Surrogate-model predictions

Pd₂Ge(101̄0) on a RuSi(110) substrate by ML-predicted r2SCAN+rVV10 (remark: this method failed a lab check: work of separation) => work of separation 3.48 J/m²